Predictions of a model fitted to DFT for real and hypothetical materials (not first-principles results).

compound; functional; remark; predicted Tauc band gap [eV]
a-Ag44Se33Te23; ML-r2SCAN with HSE06's shift; "a learned potential made the glass; this method failed a lab check"; 0.77
a-Te53Sn28Se12Ge7; ML-r2SCAN with HSE06's shift; "a learned potential made the glass; this method failed a lab check"; 0.39
amorphous La75Si25 oxynitride with 14% N; ML-r2SCAN with HSE06's shift; "a learned potential made the glass; this method failed a lab check"; 3.99
a-Hf0.87Zr0.13O1.45N0.36; ML-r2SCAN with HSE06's shift; "a learned potential made the glass; this method failed a lab check"; 3.86
a-SiO2–Al2O3 (68.4 mol% SiO2, 31.6 mol% Al2O3); ML-r2SCAN with HSE06's shift; "a learned potential made the glass; this method failed a lab check"; 6.31
amorphous Al67Cu26Ba7 oxynitride with 20% N; ML-r2SCAN with HSE06's shift; "a learned potential made the glass; this method failed a lab check"; 3.89
a-HfO2–Y2O3–TiO2 (49.1 mol% HfO2, 22.7 mol% Y2O3, 28.2 mol% TiO2); ML-r2SCAN with HSE06's shift; "a learned potential made the glass; this method failed a lab check"; 4.45
a-S50As31Sb12Se7; ML-r2SCAN with HSE06's shift; "a learned potential made the glass; this method failed a lab check"; 1.80